ML estimates for materials that may not exist (not simulated directly)

When Ba0.5Pb0.5ZrO3/YIn0.5Lu0.5O3 on PrScO3(001) is calculated with an ML model of a dielectric-dependent hybrid+SOC (remark: this method failed a lab check), the conduction-band offset (YIn0.5Lu0.5O3 minus Ba0.5Pb0.5ZrO3) is 1.50 eV.